According to ML-HSE06 + SOC, the GaSb/InxGa1−xP (x = 0.375) heterojunction, coherently strained to (001)-oriented GaP (remark: this method failed a lab check) has an electron barrier from the first layer into the second of 0.3 eV.

At the ML-r2SCAN+rVV10 level, a two-layer AlSiTe3 slab (remark: this method failed a lab check) shows a work of separation of 0.25 J/m².